Estimated by a model fitted to DFT

With ML-predicted r²SCAN+rVV10, we obtain for P4/mbm Nb$_3$Si$_2$(100)/Ccce AuSn$_4$(110) a work of separation of 2.82 J m-2.

Calculations on P4/mmm NbIr(100)/C2/m Sr$_2$Ru$_3$O$_{10}$(10-1) with ML-predicted r²SCAN+rVV10 yield a work of separation of 5.45 J m-2.

With ML-predicted r²SCAN+rVV10, we obtain for I4/mcm Ta$_2$Si(112)/R-3m Al$_4$C$_3$(0001) (remark: this method failed a lab check: work of separation) a work of separation of 2.27 J m-2.

Calculations on Pm-3n Nb3Au(100) on P4/nmm WO3(001) with ML-predicted r²SCAN+rVV10 (remark: this method failed a lab check: work of separation) yield a work of separation of 3 J m-2.

With ML-predicted r²SCAN+rVV10, we obtain for Pnma PtSi(101)/Cmcm HfGe$_2$(021) a work of separation of 2.35 J m-2.

Calculations on Fm-3m Yb(100)/P-3m1 TiTe$_2$(0001) with ML-predicted r²SCAN+rVV10 yield a work of separation of 1.58 J m-2.

With ML-predicted r²SCAN+rVV10, we obtain for C2/m Pt$_3$Si(11-1)/P4/mmm MnIr(112) a work of separation of 3.94 J m-2.

With ML-predicted r²SCAN+rVV10, we obtain for P6/mmm SrPd$_5$(10-10)/P6$_3$/mmc Dy(0001) a work of separation of 4.21 J m-2.

Calculations on Au(111) bonded to Ca-terminated CaZrO$_3$(010) (orthorhombic perovskite type) with ML-predicted r²SCAN+rVV10 (remark: this method failed a lab check: a work of adhesion's change between two substrates) yield a work of separation of 0.96 J m-2.

Calculations on Cmcm ZrSi$_2$(010)/Pnma TcP$_3$(100) with ML-predicted r²SCAN+rVV10 (remark: this method failed a lab check: work of separation) yield a work of separation of 2.88 J m-2.

Calculations on Ni(111) on ZnO(10−10) (wurtzite structure) with ML-predicted r²SCAN+rVV10 (remark: this method failed a lab check: a work of adhesion's change between two substrates) yield a work of separation of 1.97 J m-2.

Calculations on P4$_2$/mnm TaO$_2$(100)/P6/mmm SrPd$_5$(10-10) with ML-predicted r²SCAN+rVV10 yield a work of separation of 1.18 J m-2.